Q: What does ML-r2SCAN+U give for K5Ac3F14 in No. 1?
A: The rigidity modulus is 19.3 GPa.

Task: estimate the ML-DFT-r2SCAN result for AlOCl in No. 29 (at T = 300 K).
Answer: lattice thermal conductivity κ_pure of isotopically pure material 5.4 W m⁻¹ K⁻¹

Task: estimate the ML-DFT-r2SCAN result for VSi2/GaAs(110).
Answer: interface energy 1.65 J m-2

Q: What does ML-r2SCAN+rVV10 give for Ca4OsIn8Sn3As16 in No. 119?
A: The bulk modulus B0 is 51.1 GPa.